Surrogate-model predictions

{"compound": "wurtzite ZnO", "space_group": "P63mc", "system": "Li on Zn's site next to interstitial Fe", "method": "surrogate HSE06 hybrid DFT", "Eb for EF at the VBM (positive = bound) [eV]": 2.31}
{"compound": "4H-SiC", "space_group": "P6_3mc", "system": "vacancy-mediated magnesium diffusion on the silicon sublattice, charge state -3", "method": "estimated r2SCAN meta-GGA", "migration barrier [eV]": 3.5}
{"compound": "A-type La2O3", "system": "strontium-carbon pair (Sr_La–C_i)", "method": "surrogate HSE06 hybrid DFT", "remark": "shallow levels aren't counted", "charge-state transition level (3−/−) referenced to the VBM [eV]": 3.8}
{"compound": "zinc-blende ZnSe", "space_group": "F-43m", "system": "vacancy-mediated niobium diffusion on the zinc sublattice, charge state -1", "method": "surrogate HSE06 hybrid DFT", "migration barrier [eV]": 1.71}
{"compound": "HfO2", "space_group": "Pca21", "system": "Al on Hf's site next to Ca on Hf's site", "method": "estimated HSE06 hybrid DFT", "Eb for EF at midgap (positive = bound) [eV]": -0.06}
{"compound": "monoclinic ZrO2", "space_group": "P2_1/c", "system": "gallium-fluorine pair (Ga_O–F_i)", "method": "estimated HSE06 hybrid DFT", "remark": "shallow levels aren't counted", "charge-state transition level (2+/4+) referenced to the VBM [eV]": 2.14}
{"compound": "α-Al2O3", "space_group": "R-3c", "system": "Fe on Al's site next to Mg on Al's site", "method": "ML-HSE06 hybrid DFT", "remark": "shallow levels aren't counted", "charge-state transition level (2−/−) referenced to the VBM [eV]": 4.77}
{"compound": "β-Ga2O3", "space_group": "C2/m", "system": "Cu on Ga's site next to Y on Ga's site", "method": "ML-predicted HSE06 hybrid DFT", "remark": "shallow levels aren't counted", "acceptor ionization energy (−/0) [eV]": 1.75}